Learned estimates of DFT results for known or invented materials (not simulated directly).

Rb3BAs2 [C2/c], B vacancy / ML-r²SCAN+rVV10 with HSE06 band edges (remark: further charges may be stable) / acceptor level (0/-) above E_v: 1.39 eV
β-tin tetraborate, aluminum-for-tin substitution / ML-r²SCAN with HSE06 band edges (remark: further charges may be stable) / acceptor level (0/-) above E_v: 4.00 eV
silicon nitride [P63/m, no. 176], lithium-for-silicon substitution / ML-HSE06 (remark: further charges may be stable) / acceptor level (0/-) above E_v: 0.86 eV
Ag2ZnGeS4 [I-4], Ga on Ge's site / ML-r²SCAN with HSE06 band edges (remark: further charges may be stable) / acceptor level (0/-) above E_v: 0.17 eV
yttrium niobate [C2/c, no. 15], chromium-for-niobium substitution / ML-HSE06 (remark: further charges may be stable) / acceptor level (0/-) above E_v: 2.36 eV
ScSbSe3 [R3m, no. 160], ruthenium-for-scandium substitution / ML-HSE06 (remark: further charges may be stable) / acceptor level (0/-) above E_v: 0.45 eV
AgAlSeS [Cc, no. 9], titanium-for-aluminum substitution / ML-r²SCAN with HSE06 band edges (remark: further charges may be stable) / acceptor level (0/-) above E_v: 2.54 eV
SrP3 [C2/m], C on P's site / ML-r²SCAN with HSE06 band edges (remark: further charges may be stable) / acceptor level (0/-) above E_v: 0.45 eV
MoS2 [P63/mmc], V on Mo's site / ML-r²SCAN+rVV10 with HSE06 band edges (remark: further charges may be stable) / acceptor level (0/-) above E_v: 0.12 eV
Mg(N3)2 [P21/c], N vacancy / ML-HSE06 (remark: further charges may be stable) / acceptor level (0/-) above E_v: 4.61 eV
BaGeTeO6 [P312, no. 149], gallium-for-tellurium substitution / ML-HSE06 (remark: further charges may be stable) / acceptor level (0/-) above E_v: 1.56 eV
C11H19NO6 [P-1], C vacancy / ML-r²SCAN with HSE06 band edges (remark: further charges may be stable) / acceptor level (0/-) above E_v: 4.13 eV